compound	symmetry	method	shear elastic modulus [GPa]
ZnBeHf₂Ge₂N₂	Pm	ML-r²SCAN	77